# ML estimates for materials that may not exist (not first-principles results)

[ML-r²SCAN] tetragonal CaTa5AlGaRhW (I-4m2, #119): predicted band gap Eg = 0.00 eV
[ML-r²SCAN] cubic RbCaH3 (Pm-3m, #221): hole effective mass mp* = 1.36 m0
[ML-r²SCAN+rVV10] monoclinic LiLa2US6 (P2_1/c, #14): κL (avg., isotopically pure, 300 K, r2SCAN-BTE) = 1.60 W/m-K
[an ML model of a learned potential] amorphous As-S-Ge (31 at.% S and 27 at.% Ge, balance As): density ρ = 3.90 g/cm³
[ML-r²SCAN] triclinic Y36W5SeO72 (P-1, #2): average linear thermal expansion coefficient at 300 K = 7.3 ×10⁻⁶ K⁻¹
[ML-r²SCAN] largely disordered CaPt on amorphous SiO2 (remark: a learned potential made the glass; this method failed a lab check): effective work function = 3.02 eV
[ML-r²SCAN+rVV10] Ac (111) (Fm-3m)/Pm (0001) (P6_3/mmc) interface (remark: this method failed a lab check): work of interfacial separation = 1.69 J m⁻²
[ML-r²SCAN+rVV10] triclinic Sr4Al2GaBiO8 (P1, #1): G-modulus = 45.6 GPa
[ML-HSE] triclinic Pb3P4O13 (P1, #1): predicted band gap Eg = 5.41 eV
[ML-r²SCAN] CdGa on amorphous Al2O3 with 2 O/nm² between them (remark: a learned potential made the glass): work of adhesion Wad for rigid separation = 1.76 J m⁻²
[ML-r²SCAN] tetragonal Mn6V3Ge7 (I-42m, #121): G-modulus = 66 GPa
[ML-r²SCAN+rVV10] Na3CaAlS5 (Cc): predicted band gap Eg = 2.54 eV
[an ML model of a dielectric-dependent hybrid with spin–orbit coupling] BaHf0.75Ti0.25O3/BaSn0.75Ge0.25O3 on BaSnO3(001) (remark: this method failed a lab check): valence band step from the second layer to the first layer = 0.01 eV
[ML-r²SCAN+rVV10] Fd-3m MgIn2S4(100) on R-3m Ba3Nb2O8(01-12) (remark: this method failed a lab check): work of interfacial separation = 1.01 J m⁻²
[ML-r²SCAN] MoNb on amorphous Al2O3 with 7 O/nm² between them (remark: a learned potential made the glass; this method failed a lab check): effective work function = 4.71 eV
[ML-r²SCAN with HSE06's shift] amorphous yttrium niobium oxide (Y0.59Nb0.41O1.91) (remark: a learned potential made the glass; this method failed a lab check): predicted Eg (Tauc) = 4.54 eV
[ML-HSE] triclinic C26H8F2Ta4S4 (P-1, #2): predicted band gap Eg = 0.14 eV
[ML-r²SCAN+rVV10 with HSE06 band edges] In (101) on top of KCl (001): Schottky barrier to the conduction band = 2.68 eV
[ML-r²SCAN] BaLa2Se2F4 (P-1): electron effective mass = 1.16 m0
[ML-HSE] Cd4ZnTe5 (R3m), O on Te's site (remark: further charges may be stable): E(-1/0) - E_VBM = 1.71 eV
[ML-r²SCAN with HSE06 band edges] NiSb on c-BN(001) (remark: this method failed a lab check): Schottky barrier to the conduction band = 3.32 eV
[ML-r²SCAN+rVV10] Bi (0001) on top of AlN (10−10) (remark: this method failed a lab check): work of separation (WoS) = 0.59 J m⁻²
[ML-r²SCAN] monoclinic ordered Na1.5Li0.5OsO3 (C2/m, #12): compression modulus = 107 GPa
[ML-r²SCAN with HSE06 band edges] MoSi2 on Ge(110) (remark: this method failed a lab check): Schottky barrier to the conduction band = 0.58 eV